Predictions of a model fitted to DFT (not first-principles results).

ML-r2SCAN+rVV10 with HSE06 band edges run on PtTe/single-layer WSSe (Se side down) (remark: this method failed a lab check) finished: n-type barrier height = 1.44 eV
ML-r2SCAN+D3 run on a-S75Ge14As11 (remark: a learned potential made the glass) finished: ΔEf = -0.11 eV per atom
ML-r2SCAN+U run on SrVAs2O8(001) surface (C2/m) finished: surface energy = 0.72 J/m2
ML-r2SCAN+rVV10 run on La8P2IrSe5 (I4/mmm) finished: predicted band gap = 0.00 eV
ML-r2SCAN with HSE06 band edges run on Fe3Pt/Si(100) (remark: this method failed a lab check) finished: n-type barrier height = 0.57 eV
ML-r²SCAN run on RuMg2B (Amm2) finished: G-modulus = 50 GPa
ML-r²SCAN run on Co84B14Cr2 metallic glass (remark: a learned potential made the glass) finished: energy of formation = 0.08 eV per atom
ML-r2SCAN and r2SCAN+rVV10 run on RbCl (Pm-3m) finished: static dielectric constant = 6.47